Approximate values from a learned model for possibly hypothetical materials (not calculations)

Within ML-DFT-r2SCAN, Ho₇Rh₃ (P6₃mc) is found to have a bulk modulus K of 66 GPa.

LiRa2ReO6 (Fm-3m) was studied in ML-DFT-r2SCAN, where its bulk modulus K equals 88 GPa.